Output of a DFT surrogate for possibly hypothetical materials (not simulated directly).

ML-r²SCAN run on Ru₃Ca₂Tb (P4/mmm), (101) surface finished: work function = 2.86 eV
ML-r²SCAN run on amorphous Fe51Co39Ta10 (remark: a learned potential made the glass) finished: formation energy = 0.07 eV/atom